Estimates from a network trained on simulations for possibly hypothetical materials (not first-principles results).

[ML-r2SCAN and r2SCAN+rVV10] InYSe₃ [P2₁/m]: static dielectric constant = 12.6
[ML-r²SCAN] Ga₄Ru₅Sc [P4/mmm]: bulk modulus = 207 GPa
[ML-r²SCAN] largely disordered Pt₃Sr on top of a-ZrO₂ (remark: a learned potential made the glass; this method failed a lab check): effective work function = 4.21 eV
[ML-r2SCAN with HSE06 band edges] Sc₂PdSrO₆ [P6₃/mcm], Sc_Pd center, under the most favorable growth conditions for the defect (remark: further charges may be stable): formation energy with Fermi level in mid gap = 0.79 eV
[ML-r²SCAN] Co₂Al₂Na₂O₇(130) slab [C2], from the bulk band edges: ionization potential = 5.09 eV
[ML-r²SCAN] Pr3DyC3 [I-42d], neutral C vacancy, C-rich: formation energy = 0.68 eV
[ML-r²SCAN] Ni₃Zr [Pmmn] (remark: without LO-TO splitting): highest zone-center phonon frequency = 265 cm⁻¹
[ML-r2SCAN with HSE06 band edges] TiHgO₃ [C2/c], Vac_Ti center (remark: further charges may be stable): transition level above valence band (+1/0) = 0.97 eV
[ML-r²SCAN] Rb2KAlO3 [Cmme], (201) surface: ionization potential = 2.49 eV
[ML-r²SCAN] ThRu3Sn2 [P4/mmm]: bulk modulus = 167 GPa
[ML-r²SCAN] Fe3Sr [Pm-3m], Fe and Sr on each other's sites, charge: 0: energy to exchange two nearby atoms = 3.15 eV
[ML-r²SCAN] Ga₆FeSr(110) slab [P4/mmm]: surface energy = 0.95 J/m²
[ML-r2SCAN+D3] a-Ge₃₄S₃₅Sb₁₀Se₁₄Si₇ (remark: a learned potential made the glass): predicted gap without tail states = 1.56 eV
[ML-r²SCAN] W₂FeMn [P-6m2]: predicted band gap = 0.00 eV
[ML-r2SCAN with HSE06's shift] amorphous Zn48Ca27Co25 oxynitride with 50% N (remark: a learned potential made the glass; this method failed a lab check): predicted Tauc gap = 2.59 eV
[ML-r²SCAN] ZnAg5C6 [C2/m], (131) surface: work function = 4.34 eV
[an ML model of the study of a defect (r2SCAN, against HSE06's band edges)] Sr₄GeN₄ [C2/c], Cu_Ge center (remark: further charges may be stable): defect's formation energy in mid-gap, under the growth that favours it = 2.06 eV
[ML-PBEsol] Ga₃Co₂La [P6/mmm]: bulk modulus = 118 GPa
[ML-r2SCAN+rVV10 with HSE06 band edges] t-ZrO₂(001) contacted by Ti₅Si₄(001) (remark: this method failed a lab check): electron barrier = 1.12 eV
[ML-HSE06] Ag3NbTe2S2 [Cmm2], Ag on Nb's site (remark: further charges may be stable): transition level above valence band (0/-1) = 0.61 eV
[ML-r²SCAN] Ti₅CrSb₂ [P-4m2]: predicted band gap = 0.00 eV
[ML-r2SCAN+rVV10] Zr(10-10) on BiCuS₂(001) (remark: this method failed a lab check): work of separation = 3.67 J/m²
[ML-HSE06] AlP [F-43m], S on P's site (remark: further charges may be stable): transition level above valence band (+1/0) = 2.29 eV
[ML-r²SCAN] stack with a mixed oxide of lutetium (75%) and indium (25%) between amorphous SiO₂ and amorphous HfO₂ (remark: a learned potential made the glass; this method failed a lab check; the HfO2 is largely crystalline): threshold shift = -0.193 V